Calculated results with some random noise added

alpha-quartz SiO2 (P3221), complex of a Ge atom occupying a Si site and P in place of one Si atom / approximate HSE06 (remark: the host may rearrange around Ge_Si–P_Si(-1)) / +1/-1 level below the conduction band minimum: 2.12 eV
zinc-blende InP (F-43m), Sn replacing an In atom next to a missing In atom / approximate HSE06 (remark: Sn_In–v_In(+1) can rearrange into a lower defect; Sn_In–v_In(0) can rearrange into a lower defect; Sn_In–v_In can rearrange into a lower defect) / ε(+1/0) above the valence band maximum: 0.84 eV
theta-Al2O3, Hf at a site normally held by Al immediately neighbouring a single O vacancy / approximate HSE06 / energy lowering upon pairing, Hf_Al(0) + v_O(0) → Hf_Al–v_O(0): 1.35 eV
wurtzite GaN (P63mc), 1NN complex of the C-on-N substitution with P at a site normally held by N / approximate HSE06 / binding energy (positive if they attract) (C_N(0) + P_N(+1) → C_N–P_N(+1)): 1.13 eV
Hf0.5Zr0.5O2 in hafnia's polar orthorhombic form, with Hf and Zr in alternate (001) planes, N on the O site paired with Si substituting for Hf / approximate HSE06 / binding energy evaluated at mid-gap: 0.46 eV
monoclinic ZrO2, complex of a Ca atom occupying a Zr site and Sc replacing a Zr atom / approximate HSE06 (remark: the host may rearrange around Ca_Zr–Sc_Zr(0); the host may rearrange around Ca_Zr(0)) / pair binding energy at total charge 0: 1.22 eV
c-Si, complex of Al replacing a Si atom and an Al_Si substitution / approximate HSE06 / binding energy (attraction positive) for Al_Si(-1) + Al_Si(-1) + 2 h⁺ → Al_Si–Al_Si(0): 0.62 eV
cubic BN, nearest-neighbour pair of substitutional Mg on the B site and Mg at a site normally held by B / approximate HSE06 / energy of the -1/-2 transition above the valence band top: 1.85 eV